{"formula": "junction between β-Al1.25In0.25Ga0.5O3 and β-AlInxGa1−xO3 (x = 0.5), (001) orientation, at the in-plane lattice constant of β-Ga2O3", "xc": "an ML model of a dielectric-dependent hybrid + spin-orbit coupling", "remark": "this method failed a lab check", "conduction band lineup (β-AlIn0.5Ga0.5O3 measured from β-Al1.25In0.25Ga0.5O3) [eV]": -0.52}
{"formula": "CaAlCrO4", "sg": "P21/m", "case": "O interstitial (O_i)", "xc": "ML-r2SCAN with HSE06 band edges", "remark": "further charges may be stable", "(+1/0) level relative to the valence band maximum [eV]": 0.82}
{"formula": "BaSr2Nb4O8Te", "sg": "P-1", "xc": "ML-r²SCAN", "CBM effective mass [mₑ]": 1.78}
{"formula": "ZnCoS2", "sg": "P-6m2", "case": "S-site O (O_S)", "xc": "an ML model of the study of a defect (r2SCAN+rVV10, against HSE06's band edges)", "remark": "further charges may be stable", "defect formation energy at mid-gap under the most favorable growth conditions [eV]": 0.78}
{"formula": "Ba3Bi4O", "sg": "P21/c", "xc": "ML-r²SCAN", "hole effective mass mh* [mₑ]": 0.78}
{"formula": "Ca7Sn3N2", "sg": "Cmmm", "xc": "ML-r²SCAN", "shear modulus μ [GPa]": 40.1}
{"formula": "TaNi3Ir4", "sg": "I4/mmm", "case": "(112) surface", "xc": "ML-r²SCAN", "specific surface energy [J/m^2]": 2.66}
{"formula": "MgNiBi", "sg": "P4/nmm", "xc": "ML-r²SCAN", "bulk modulus B [GPa]": 71}
{"formula": "MnPtSi2", "sg": "P21/m", "xc": "ML-r²SCAN", "shear modulus μ [GPa]": 82}
{"formula": "film of InRu on a-HfO2, interfacial oxygen 2 nm⁻²", "xc": "ML-r²SCAN", "remark": "a learned potential made the glass; this method failed a lab check", "WF_eff [eV]": 4.46}
{"formula": "Ba3CeMgSe6", "sg": "R-3c", "xc": "ML-r2SCAN+rVV10", "hole effective mass mh* [mₑ]": 2.29}
{"formula": "PbSi15F64", "sg": "P-43m", "xc": "ML-r²SCAN", "formation energy per atom [eV atom⁻¹]": -3.28}
{"formula": "Sr3PbCuO6", "sg": "R-3c", "xc": "ML-r2SCAN+U", "remark": "without LO-TO splitting", "ω_max(Γ) [cm⁻¹]": 547}
{"formula": "RhVSe4", "sg": "Cm", "xc": "ML-r2SCAN+rVV10", "formation energy per atom [eV atom⁻¹]": -0.65}
{"formula": "YAg(100)/ScAlO3(100) interface", "xc": "ML-r2SCAN+rVV10 with HSE06 band edges", "remark": "this method failed a lab check", "electron injection barrier [eV]": 1.64}
{"formula": "Sr7Ca2Mn5O20", "sg": "R-3m", "xc": "ML-HSE", "electronic part of the relative permittivity (εel)": 4.41}
{"formula": "Ti9PaO20", "sg": "P1", "xc": "ML-r2SCAN+U", "shear modulus μ [GPa]": 75}
{"formula": "Zn3TeSO5", "sg": "Pna21", "xc": "ML-r2SCAN+rVV10", "hole effective mass mh* [mₑ]": 3.9}
{"formula": "CaLaAgTe2Se", "sg": "Cmcm", "xc": "ML-r2SCAN and r2SCAN+rVV10", "electronic part of the relative permittivity (εel)": 8.1}
{"formula": "Fe4Tm6O12S", "sg": "Cm", "xc": "ML-r2SCAN+U", "formation energy per atom [eV atom⁻¹]": -3.04}
{"formula": "junction between GaAs and AlxGa1−xAs (x = 0.25), (110) orientation, at the in-plane lattice constant of AlAs", "xc": "ML-HSE06 + spin-orbit coupling", "remark": "this method failed a lab check", "conduction band lineup (Al0.25Ga0.75As measured from GaAs) [eV]": 0.18}
{"formula": "Zr3AsP2", "sg": "P63/mmc", "xc": "ML-r²SCAN", "bare plasma frequency ωpl [eV]": 3.98}
{"formula": "TlGdSe2", "sg": "R-3m", "case": "(10-14) facet, from the bulk band edges", "xc": "ML-r2SCAN+rVV10", "ionization potential [eV]": 4.23}
{"formula": "Y4ScN4F2", "sg": "P-3m1", "xc": "ML-HSE", "estimated Eg [eV]": 0.00}
{"formula": "Ag", "sg": "P63/mmc", "case": "Ni at infinite dilution", "xc": "ML-r²SCAN", "E_sol relative to the pure solute element [eV]": 0.93}
{"formula": "Sr2YBiSe5", "sg": "C2/m", "case": "(100) facet, from the bulk band edges", "xc": "ML-HSE", "ionization potential [eV]": 5.17}
{"formula": "C2H13NO12Se2Co", "sg": "P-1", "xc": "ML-HSE", "estimated Eg [eV]": 4.81}
{"formula": "LiPaSe3", "sg": "Pnma", "xc": "ML-r²SCAN", "CBM effective mass [mₑ]": 11.1}
{"formula": "Nb5Cu4Si4", "sg": "I4/m", "case": "Cu_Si + Si_Cu antisite pair, charge: 0", "xc": "ML-r²SCAN", "formation energy of a close antisite pair [eV]": 1.88}
{"formula": "Na2Ti2MnIn4Sn2O17", "sg": "P-1", "xc": "ML-r2SCANh", "εs": 23.8}
{"formula": "PbNd2Si2Se8", "sg": "C2/c", "case": "(110) facet", "xc": "ML-r2SCAN+rVV10", "specific surface energy [J/m^2]": 0.42}
{"formula": "Pt", "case": "Cu at infinite dilution", "xc": "ML-r²SCAN", "E_sol relative to the pure solute element [eV]": -0.45}